Learned estimates of DFT results for known or invented materials (not calculations):

crystal; space group; case; method; ω at 50% κph accumulation [cm⁻¹]
Sr2ZrTe4; Pbam; at 300 K; ML-r2SCAN+rVV10; 37
BiB3O6; C2; at 300 K; ML-r2SCAN; 61
CaLa2CdTe5; I4/mcm, No. 140; at 300 K; ML-r2SCAN; 30
Li5NCl2; Immm, No. 71; at 300 K; ML-r2SCAN; 70
BeZn2WO6; R3; at 300 K; ML-r2SCAN; 54
SrSc4Te3S4; P2_1, No. 4; at 300 K; ML-r2SCAN+rVV10; 46
Ba3CoMnO6; C2/c, No. 15; at 300 K; ML-r2SCAN+U; 51
PtF4; P2_1/c, No. 14; at 300 K; ML-r2SCAN+U+rVV10; 43
SrCaNiO3; C2/m, No. 12; at 300 K; ML-r2SCAN; 69
YSbSe3; P2_1/m, No. 11; at 300 K; ML-r2SCAN+rVV10; 33
BiCdO2I; P2_1/m, No. 11; at 300 K; ML-r2SCAN+rVV10; 37
Sr6Zr2Sb6Te7Se18; C2/m, No. 12; at 300 K; ML-r2SCAN+rVV10; 30
LiBaB9O15; R3c, No. 161; at 300 K; ML-r2SCAN; 50
Cs6Li3Br8Cl; P1, No. 1; at 300 K; ML-r2SCAN+rVV10; 19
CsGaI4; C2/m, No. 12; at 300 K; ML-r2SCAN+U+rVV10; 18
MnSc2Bi2; P6_3/mmc, No. 194; at 300 K; ML-r2SCAN+rVV10; 38
Y2P4O13; C222_1, No. 20; at 300 K; ML-r2SCAN; 51
TaN2; I4_1/a, No. 88; at 300 K; ML-r2SCAN; 67
La2YInO6; P21/c; at 300 K; ML-r2SCAN; 49
Pb2CuF6; Cmce, No. 64; at 300 K; ML-r2SCAN; 36
La5TlGaAgTeS9; I212121; at 300 K; ML-r2SCAN+rVV10; 30
SnTi2O6; C2/m; at 300 K; ML-r2SCAN+rVV10; 77
BaRaSi2Ru2O10; P-1, No. 2; at 300 K; ML-r2SCAN; 52
K2SnAs2O6; P-3, No. 147; at 300 K; ML-r2SCAN+rVV10; 58